Approximate values from a learned model for known or invented materials (not simulated directly):

ML-r2SCAN+rVV10 shifted to the HSE06 gap run on ZnAl2TeSe3 in P1 finished: n_∞ = 2.5
ML-r2SCAN+rVV10 shifted to the HSE06 gap run on C16H10BrNO2 in P-1 finished: n_∞ = 1.9